## La2Si2O7 in #62
ML-r²SCAN results
largest phonon band gap: 171 1/cm

## amorphous Hf0.48Si0.32Al0.2O1.9
ML-r2SCAN with HSE06's shift results
remark: a learned potential made the glass; this method failed a lab check
index of refraction at 633 nm: 1.818

## Tl3BTe3 in P21/m
ML-r2SCAN+rVV10 and r2SCAN results
E_b (electron polaron): 8 meV

## K2Sc8O13 in #29, point defect O_i, in the growth that favours it most
ML-r2SCAN with HSE06 band edges results
remark: further charges may be stable
formation energy at the VBM for charge state -1: 4.20 eV

## Ba8Sr4Sb4As2O3 in #2
ML-r2SCAN+rVV10 results
band gap pressure coefficient: -34 meV/GPa

## W2NbPd in #2
ML-r²SCAN results
ρ: 14.7 g/cm3

## DyTaO4 in #15
ML-r²SCAN results
F_vib(600 K): -50 meV per atom

## LiIn5Cl6 in #12
ML-r2SCAN+rVV10 shifted to the HSE06 gap results
index of refraction at 589 nm: 3.00

## Sr(OH)Cl in Pnma
ML-HSE results
refractive index: 1.636

## NdCuS2 in #14, point defect N_S, in the growth that favours it most
ML-r2SCAN with HSE06 band edges results
remark: further charges may be stable
formation energy at the VBM for charge state 0: 3.53 eV

## ScBi2NpO8 in #65
ML-HSE results
predicted min. direct gap (incl. SOC): 1.20 eV

## amorphous B0.35Si0.34La0.19Hf0.12OxNy (N/(N+O) = 0.17)
ML-r2SCAN+rVV10 results
remark: a learned potential made the glass
mean number of nearest neighbours around a cation: 4.52

## In2FZn6 in #164
ML-r²SCAN results
highest plasma frequency ω_p in any direction: 6.78 eV

## BaLaMgRuS6 in #82
ML-r²SCAN results
largest sphere-integrated spin magnetic moment: 1.29 μB

## TaCu2Si2 in #164
ML-r²SCAN results
saturation magnetization: 0.028 T

## Sr2YO3F in P4/nmm
ML-r²SCAN results
hole effective mass m_h* in the (001) plane: 1.30 mₑ